Within ML-DFT-r2SCAN, monoclinic BaNa2Sr2Si3O10 [P2_1, monoclinic] (remark: without LO-TO splitting) is found to have a maximum zone-center phonon frequency (no LO-TO splitting) of 1032 cm-1. monoclinic Cu2InTe3 (copper indium telluride) [Cc, monoclinic] was studied in ML-r2SCAN+rVV10 (remark: without LO-TO splitting), where its maximum zone-center phonon frequency (no LO-TO splitting) equals 191 cm-1. cubic SrYInTiO6 [F-43m, cubic] was studied in ML-DFT-HSE06 (remark: without LO-TO splitting), where its maximum zone-center phonon frequency (no LO-TO splitting) equals 793 cm-1. Within ML-DFT-r2SCAN, orthorhombic Sb6O7(SeO4)2 [Ccc2, orthorhombic] (remark: without LO-TO splitting) is found to have a maximum zone-center phonon frequency (no LO-TO splitting) of 916 cm-1. monoclinic TlV3ZnRuF18 [Pc, monoclinic] was studied in ML-r2SCAN+U (remark: without LO-TO splitting), where its maximum zone-center phonon frequency (no LO-TO splitting) equals 708 cm-1. Within ML-DFT-r2SCAN, tetragonal Nb6In2Ag3BiPd [I4/mmm, tetragonal] (remark: without LO-TO splitting) is found to have a maximum zone-center phonon frequency (no LO-TO splitting) of 231 cm-1. triclinic Ra2Sr2LiSb3O12 [P-1, triclinic] was studied in ML-DFT-r2SCAN (remark: without LO-TO splitting), where its maximum zone-center phonon frequency (no LO-TO splitting) equals 737 cm-1. Within ML-r2SCAN+rVV10, tetragonal F2Ca2ScAsO [I4mm, tetragonal] (remark: without LO-TO splitting) is found to have a maximum zone-center phonon frequency (no LO-TO splitting) of 553 cm-1. Within ML-DFT-r2SCAN, Ag2SeO3 [P21/c] (remark: without LO-TO splitting) is found to have a maximum zone-center phonon frequency (no LO-TO splitting) of 744 cm-1. Within ML-r2SCAN+rVV10, tetragonal Ag2CdSnTe4 (silver cadmium tin telluride) [I-4, tetragonal] (remark: without LO-TO splitting) is found to have a maximum zone-center phonon frequency (no LO-TO splitting) of 176 cm-1. Within ML-r2SCAN+rVV10, rhombohedral Bi2Po2S [R-3m, rhombohedral] (remark: without LO-TO splitting) is found to have a maximum zone-center phonon frequency (no LO-TO splitting) of 200 cm-1. Within ML-DFT-r2SCAN, triclinic Ba6Ta3Al3Bi2Au2S22 [P1, triclinic] (remark: without LO-TO splitting) is found to have a maximum zone-center phonon frequency (no LO-TO splitting) of 516 cm-1.